Learned estimates of DFT results (not calculations):

When Sr2LaSb2 (P-3m1) is calculated with ML-r²SCAN+rVV10, the plasma frequency is 2.0 eV.

When HfSnO4 (R-3m) is calculated with ML-r²SCAN+rVV10, the ΔH_f is -2.8 eV per atom.

We ran ML-r2SCAN on the Ir(O) alloy at 500 K and found that its ΔG_seg at grain boundaries is -1.4 eV.

When amorphous Ge15Sb75Se10 (at.%) is calculated with ML-r²SCAN+D3 (remark: a learned potential made the glass), the per-atom formation energy is 0.0 eV per atom.

When Ru(0001) in contact with SrO-ended SrTiO3(001) is calculated with ML-r²SCAN+rVV10 with HSE06 band edges, the Schottky barrier height for electrons is 1.3 eV.

When the Y4CrGe3(101) surface (I4/mcm) is calculated with ML-r2SCAN, the surface formation energy is 1.2 J/m^2.

When the interface of InGaAs (In fraction 0.5625) with GaAsSb (Sb fraction 0.0625) (substrate: GaAs(001)) is calculated with ML-HSE06 + SOC (remark: this method failed a lab check), the electron barrier from In0.5625Ga0.4375As into GaAs0.9375Sb0.0625 is 0.4 eV.

We ran ML-r2SCAN on the (110) surface of ScIr (Pm-3m) and found that its surface formation energy is 2.1 J/m^2.